Surrogate-model predictions for real and hypothetical materials (not first-principles results):

ML-r2SCAN meta-GGA predicts that tetragonal ZrTiSnO₆ (P4₂nm) has a static dielectric constant of 40.0. ML-r2SCAN and r2SCAN+rVV10 predicts that triclinic CoSb₂F₁₂ (P1̄) has a static dielectric constant of 4.63. ML-r2SCAN meta-GGA gives the a-SiO₂/a-HfO₂ interface with Ba–W oxide interlayer (cation ratio 50:50) (remark: a learned potential made the glass; this method failed a lab check; the HfO2 is largely crystalline) a threshold shift of -0.815 V. ML-r2SCAN meta-GGA predicts that the cubic Sc₃SbTe₃(210) surface (Pm3̄m) has an adsorption energy of OH by r2SCAN of -1.23 eV. ML-r2SCAN meta-GGA predicts that a neutral O vacancy in CaHg3Ga2Sb2O12 (P21/m) (O-rich) has a formation energy of 2.35 eV. ML-HSE06 hybrid DFT predicts that a Sb-on-Al antisite defect (Sb_Al) in cubic TlAl₃Sb₄ (P4̄3m) (remark: further charges may be stable) has a transition level above valence band (+1/0) of 0.78 eV. ML-r2SCAN+U gives orthorhombic HfNi₄Ag₂PtF₁₆ (Pma2) (remark: without LO-TO splitting) a highest zone-center phonon of 580 cm⁻¹. ML-r2SCAN+rVV10 gives hexagonal NiPt₁₅Se₁₆ (P6₃/m) (temperature: 300 K) an isotopically pure lattice thermal conductivity of 7.6 W/(m K). ML-DD-RSH-CAM predicts that interstitial O in CaTaPO6 (C2) (remark: further charges may be stable) has a transition level above valence band (+1/0) of 2.83 eV. ML-HSE06 hybrid DFT predicts that Mg3Ga2O4 (Pm) has an estimated band gap of 0.00 eV. ML-r2SCAN meta-GGA predicts that amorphous Mg36Si33Al23Ti8 oxynitride with 40% N (remark: a learned potential made the glass) has an estimated gap with tail states of 2.51 eV. ML-r2SCAN+rVV10 gives glassy Ta–Ti–P–Al–O (16.5 at.% Ta, 6.1 at.% Ti, 4 at.% P, 4 at.% Al and 69.4 at.% O) (remark: a learned potential made the glass) a Young's modulus of 88 GPa.